Properties predicted by machine learning for possibly hypothetical materials (not first-principles results).

Q: What does ML-r2SCAN with HSE06's shift give for 24.2Nb2O5-32.3ZrO2-31.1MgO-12.4BaO glass (mol%) (remark: a learned potential made the glass; this method failed a lab check)?
A: The estimated Tauc gap is 4.53 eV.